Compound	Method	Remark	Elastic modulus [GPa]
amorphous Si92Ba8 oxynitride with 33% N	ML-r2SCAN+rVV10	a learned potential made the glass	104
amorphous Ti87Nb13 oxide	ML-r2SCAN+rVV10	a learned potential made the glass	117
non-crystalline Zn0.85Hf0.1Ge0.05Ox	ML-r2SCAN+rVV10	a learned potential made the glass	95
silicon-carbon-hydrogen glass (5 at.% Si, 63 at.% C and 32 at.% H, ρ = 2.415 g/cm³)	ML-r2SCAN+rVV10	a learned potential made the glass	270
non-crystalline SiNH (atomic ratio Si:N:H = 25:54:21, 2.341 g/cc)	ML-r2SCAN+rVV10	a learned potential made the glass	139
non-crystalline Te0.58P0.27Sb0.15	ML-r2SCAN+rVV10	a learned potential made the glass	21.4
non-crystalline aluminum oxynitride (AlO0.125N0.917)	ML-r2SCAN+rVV10	a learned potential made the glass	233
non-crystalline silicon lanthanum oxynitride (Si0.5La0.5O1.065N0.457)	ML-r2SCAN+rVV10	a learned potential made the glass	92
non-crystalline CH (atomic ratio C:H = 93:7, 3.152 g/cc)	ML-r2SCAN+rVV10	a learned potential made the glass	711
non-crystalline In0.51Zn0.24W0.16Sn0.09Ox	ML-r2SCAN+rVV10	a learned potential made the glass	94
amorphous Si39Al39Na22 oxide	ML-r2SCAN+rVV10	a learned potential made the glass	72
amorphous tungsten-magnesium (80 at.% W and 20 at.% Mg)	ML-r2SCAN	a learned potential made the glass; the modulus is about 15% above a fully relaxed glass's	162
a-Fe0.39B0.31Zr0.3	ML-r2SCAN	a learned potential made the glass; the modulus is about 15% above a fully relaxed glass's	148
non-crystalline silicon tungsten zirconium strontium oxynitride (Si0.33W0.26Zr0.25Sr0.16O0.964N0.757)	ML-r2SCAN+rVV10	a learned potential made the glass	101
amorphous Ge18Si6Te70Se6	ML-r2SCAN+rVV10	a learned potential made the glass	18.9
non-crystalline AlLaYOx (Al:La:Y = 51:28:21)	ML-r2SCAN+rVV10	a learned potential made the glass	104
non-crystalline Zn0.78Sn0.19W0.03Ox	ML-r2SCAN+rVV10	a learned potential made the glass	101
non-crystalline Ga-In-O (cation ratio Ga:In = 82:18)	ML-r2SCAN+rVV10	a learned potential made the glass	117
non-crystalline As0.36Te0.33Zn0.31	ML-r2SCAN+rVV10	a learned potential made the glass	33.6
amorphous B63C24N12H1 at 2.817 g/cm³	ML-r2SCAN+rVV10	a learned potential made the glass	462
non-crystalline Se0.43Te0.35Ge0.22	ML-r2SCAN+rVV10	a learned potential made the glass	16.5
amorphous Hf75Y14La11 oxide	ML-r2SCAN+rVV10	a learned potential made the glass	133
amorphous Ni68Ti27W5	ML-r2SCAN	a learned potential made the glass; the modulus is about 15% above a fully relaxed glass's	131
non-crystalline Te0.41Sb0.34Al0.13Se0.12	ML-r2SCAN+rVV10	a learned potential made the glass	23.4
amorphous Zn80Ge14W6 oxide	ML-r2SCAN+rVV10	a learned potential made the glass	84
non-crystalline B0.68Ni0.24Cu0.08	ML-r2SCAN	a learned potential made the glass; the modulus is about 15% above a fully relaxed glass's	194
non-crystalline Sn0.3Te0.3Si0.23Sb0.17	ML-r2SCAN+rVV10	a learned potential made the glass	34.2
non-crystalline B0.64Ta0.36 (2.719 g/cc)	ML-r2SCAN+rVV10	a learned potential made the glass	397
non-crystalline Se0.57Ge0.29Te0.09Si0.05	ML-r2SCAN+rVV10	a learned potential made the glass	17.0
non-crystalline CH (atomic ratio C:H = 64:36, 2.340 g/cc)	ML-r2SCAN+rVV10	a learned potential made the glass	314
non-crystalline La0.59Mg0.41Ox	ML-r2SCAN+rVV10	a learned potential made the glass	88
non-crystalline B0.46H0.26N0.17Ti0.11 (2.229 g/cc)	ML-r2SCAN+rVV10	a learned potential made the glass	223